Machine-learning estimates, not calculations

formula; functional; remark; ideal work of separation [J/m²]
Pm-3m RuAl(110) on P4/mcc NbTe4(111); ML-estimated r²SCAN+rVV10; -; 2
PbS (100)/tetragonal GeO2 (110) interface; ML-estimated r²SCAN+rVV10; -; 0.5
TbTe (100)/Fe3Si (100) interface; ML-estimated r²SCAN+rVV10; -; 2.1
TiN (100)/YPt3 (100) interface; ML-estimated r²SCAN+rVV10; -; 3.1
LaPd3 (111)/YIr2 (111) interface; ML-estimated r²SCAN+rVV10; -; 2.8
YGa2 (0001)/Ru (10-10) interface; ML-estimated r²SCAN+rVV10; -; 3.7
Pm-3m Sr3BiN(110) on Ia-3 Y2O3(110); ML-estimated r²SCAN+rVV10; -; 1
Ag (111)/AuZn (111) interface; ML-estimated r²SCAN+rVV10; -; 2.1
Pnnm PtGe2(101) on Fm-3m LaMg3(111); ML-estimated r²SCAN+rVV10; -; 2.6
MgIn2S4 (100)/K2S (110) interface; ML-estimated r²SCAN+rVV10; -; 0.6
Pm-3n Nb3Au(110) on Pmmn Cu3Sn(100); ML-estimated r²SCAN+rVV10; -; 3.5
ThRh3 (100)/As2Te3 (100) interface; ML-estimated r²SCAN+rVV10; this method failed a lab check: work of separation; 3.4
Pt (100)/ThRh3 (100) interface; ML-estimated r²SCAN+rVV10; -; 4.6
Al-terminated Ti3AlC2 (0001)/Cu (001) interface; ML-estimated r²SCAN+rVV10; this method has passed no lab check, and failed one on pairs that react; 3.4
LiF (110)/Sr (111) interface; ML-estimated r²SCAN+rVV10; this method failed a lab check: a work of adhesion's change between two substrates; 0.5
YVO4 (110)/Ca (001) interface; ML-estimated r²SCAN+rVV10; this method failed a lab check: a work of adhesion's change between two substrates; 1.3